Wherever a method is named below, the value is a machine-learned estimate of what it would give, not a calculation or measurement. Some random noise has been added.

Our ML-predicted HSE estimate of the pairing energy for neutral pair from neutral constituents (positive if bound) for Cr on Si's site next to Mg on Si's site in diamond cubic Si (Fd-3m) is 1.5 eV.
In this work, the attachment energy (one extra neutral interstitial joining a neutral cluster, positive if bound) for a cluster of four Al substituted next to a vacancy in Ge after capturing the Zn_i defect at the ML-predicted HSE level is 2.26 eV.
The binding energy (positive if they attract) (between neutral defects) obtained with ML-predicted HSE for the aluminum-niobium pair (Al_{Si}–Nb_{Si}) in elemental silicon is 0.6 eV.
With exchange and correlation described by ML-predicted HSE, the binding energy E_b (positive if bound) for neutral pair from neutral constituents for the (Nb(Si)–Cl(i)) defect complex in diamond cubic Si (Fd-3m) is 3.0 eV.
Note on Zr on Si's site next to interstitial Sc in diamond cubic Si (Fd-3m): E_bind (neutral pair from neutral constituents, energy released on pairing) with ML-predicted HSE is 1.2 eV.
Using ML-predicted HSE, we find that the binding energy of the complex (positive means attraction) for neutral pair from neutral constituents for Cu in an interstitial position next to Ge-site Zr in zincblende SiGe (F-43m, chemically ordered alloy) is about 1.01 eV.
Next is interstitial molybdenum held at a vacancy whose nearest neighbours include three Al in Ge, where ML-predicted HSE puts the interstitial detachment energy (cost of moving the added interstitial far from the cluster, all species neutral) at 2.16 eV.
The ML-predicted HSE functional places the total binding energy for a cluster of one Mg and one As substituted next to a vacancy in diamond cubic Si (Fd-3m, No. 227) (remark: all defects neutral) at 4.2 eV.
ML-predicted HSE cluster binding energy (isolated neutral vacancy and dopants minus the neutral cluster) for the P2V cluster in diamond cubic Si (Fd-3m): 3.6 eV.
ML-predicted HSE predicts the binding energy (positive if bound) for neutral defects for the complex formed by ruthenium at a substitutional site and vanadium at an interstitial site in Ge to be 2.3 eV.
Method: ML-predicted HSE; property: binding energy (positive if they attract) (between neutral defects); structure: Li on Ge's site next to interstitial Hf in zinc-blende SiGe (F-43m, an ordered alloy); value: 2.75 eV.
ML-predicted HSE | boron in an interstitial position next to sulfur in an interstitial position in α-germanium | E_b (neutral pair from neutral constituents, positive means attraction) | 1.5 eV
In the case of the complex formed by a chromium interstitial and a substitutional tantalum impurity in α-Ge, the pairing energy (> 0 is attractive) for neutral pair from neutral constituents from ML-predicted HSE is 1.80 eV.
With exchange and correlation described by ML-predicted HSE, the E$_{bind}$ for neutral pair from neutral constituents (positive = bound) for the hydrogen–selenium complex (H$_{\mathrm{i}}$–Se$_{\mathrm{Si}}$) in diamond cubic elemental silicon (Fd$\bar{3}$m) is 1.0 eV.
Checked the ML-predicted HSE interstitial binding energy (relative to the existing neutral cluster and a distant neutral interstitial, positive if bound) for an interstitial titanium atom attached to a complex of one vacancy and two Ga on adjoining lattice sites in diamond-cubic Ge (Fd-3m) and got 2.50 eV.
In the case of an interstitial silver atom added to the vacancy-centred TeV cluster in diamond-cubic Ge (Fd-3m, #227) (remark: all defects neutral), the interstitial-to-cluster binding energy from ML-predicted HSE is 3.4 eV.
The ML-predicted HSE neutral-interstitial binding energy for nickel at an interstitial site trapped by a vacancy decorated with one Be on adjacent substitutional sites in diamond-cubic Ge (Fd-3m) is 2.5 eV.
For the interstitial binding energy (relative to the existing neutral cluster and a distant neutral interstitial, positive if bound) of the chromium interstitial attached to a vacancy with four Zn on neighbouring lattice sites in Ge (germanium), ML-predicted HSE yields about 2.0 eV.
